Estimates, from a fitted model

Columns: ML-estimated thermal conductivity [W/(m K)]; ML-estimated formation enthalpy [eV per atom]; ML-estimated indentation hardness [HV]; ML-estimated bulk modulus [GPa]
MgSiN2Yb0.0194Y0.0006O0.03 [Pna2_1] | 19.3 -1.42 1718 180
Ga0.99In0.01P | 52 -0.52 895 90
Cd0.27Zn0.73Te [F-43m] | 3.59 -0.56 109 47
Nb0.05V0.95S2 | 4.69 -0.98 274 52
Li2HfSeO6 | 3.27 -2.23 684 120
Eu3La5O12 | 3.03 -3.66 737 120
Cr2NiS3.68O0.32 | 2.36 -0.87 477 80
TmMn4Ge12 [Im-3] | 6.1 -0.19 598 100